- CaNa12H12 (C2/c): ML-r2SCAN meta-GGA wavenumber of the highest-lying longitudinal polar phonon 1051 1/cm
- ZnP₅H₅C₃O₃ (#155): ML-r2SCAN+rVV10 volume 13.2 Å3/atom
- Al₆V₂Si₄Ir₃ (#83): ML-r2SCAN meta-GGA imaginary dielectric function ε_2 (interband only) at 2 eV 18.1
- Sr₇Nb₂Ag₂Ir₂Pd (#62): ML-r2SCAN meta-GGA maximum Drude plasma frequency 2.05 eV
- Mn₂ThO₆ (#12): ML-r2SCAN+rVV10 Debye temperature (Θ_D) 498 K
- Li₄Ca₃AcIr₄O₂₀ (#15): ML-r2SCAN meta-GGA lattice vibrational free energy at 50 K 66.5 meV/atom
- Hf2RuPdBi2 (I-42d), interstitial H, in the growth that favours it most: ML-r2SCAN with HSE06 band edges (remark: further charges may be stable) energy of formation for net charge 0 with the electron chemical potential at the VBM 1.30 eV
- NaSr₂O (#67): ML-r2SCAN+rVV10 imaginary dielectric function ε_2 (interband only) at 2 eV 1.80